Estimated by a model fitted to DFT

La$_{10}$Si$_{8}$O$_{3}$(10-10)/Ta$_{2}$C(0001) was studied in ML-r²SCAN+rVV10, where its work of separation (WoS) equals 3.01 J/m².